Values estimated by a neural network for possibly hypothetical materials

crystal; symmetry; case; theory; remark; result
Al4Ru3O12; Pmma; -; ML-DFT (r2SCAN); -; κL (avg., isotopically pure, 300 K, r2SCAN-BTE) 19.2 W/m·K
KZn2(BO3)I2; R32; B vacancy, in the growth that favours it most; ML-r2SCAN with HSE06 band edges; further charges may be stable; defect formation energy with EF halfway between the VBM and CBM 4.67 eV
SrPbF4; P4/mmm; -; ML-hybrid DFT (HSE06); -; predicted bandgap energy 5.61 eV
(211)-oriented In surface; P4132; -; ML-r2SCAN+rVV10; -; work function Φ 4.01 eV
bilayer Bi2SeS2; -; -; ML-r2SCAN+rVV10; this method failed a lab check; separation work 0.273 J m⁻²
La3YO6; R-3; V on Y's site; ML-hybrid DFT (HSE06); further charges may be stable; trap level Et − Ev (0/−) 4.04 eV
Al(111) on GeO2(100) (rutile structure); -; -; ML-r2SCAN+rVV10 with HSE06 band edges; -; n-type Schottky barrier -0.09 eV
Ga14Ge37Se49 glass (at.%); -; -; ML-DFT (r2SCAN); a learned potential made the glass; low-frequency dielectric constant 19.1
MoAl5 contact to ZnSe(001); -; -; ML-DFT (r2SCAN); -; specific interface energy γi 0.89 J m⁻²
ScCoO3; R-3c; -; ML-r2SCAN0; -; electronic contribution to the dielectric constant 5.52
(111)-oriented Y4C4Te surface; P-1; -; ML-r2SCAN+rVV10; -; work function Φ 2.91 eV
P50C19N31 glass (at.%, mass density 1.558 g cm⁻³); -; -; ML-r2SCAN+rVV10; a learned potential made the glass; E-modulus 50.8 GPa